Machine-learning estimates, not calculations

| formula | functional | work of separation W_sep [J m⁻²] |
|---|---|---|
| fcc Au (110) deposited on hexagonal Zr5Si3 (10-10) | ML-predicted r2SCAN+rVV10 | 3.9 |